Task: estimate the ML-r²SCAN+rVV10 result for SiO(NO3)2 (space group No. 69).
Answer: estimated band gap E_g 3.04 eV

Q: What does ML-r2SCAN meta-GGA give for La3Y5Sc3Si8 (space group No. 62)?
A: The estimated band gap E_g is 0.00 eV.

Task: estimate the ML-r²SCAN+U+rVV10 result for PbCu2O4 (space group I41/a).
Answer: estimated band gap E_g 0.30 eV

Q: What does ML-r²SCAN+rVV10 give for Ba6Sc3In3Bi4Te20 (space group No. 14)?
A: The estimated band gap E_g is 0.55 eV.

Q: What does ML-r2SCAN meta-GGA give for Sr3Ti6Ni36B26 (space group No. 166)?
A: The estimated band gap E_g is 0.00 eV.

Q: What does ML-r²SCAN+U give for RbCa2PuO6 (space group P21/c)?
A: The estimated band gap E_g is 2.24 eV.

Q: What does ML-GGA-PBEsol give for Mo5As (space group P-3m1)?
A: The estimated band gap E_g is 0.00 eV.

Task: estimate the ML-r2SCAN meta-GGA result for Be5CO5 (space group Cm).
Answer: estimated band gap E_g 1.63 eV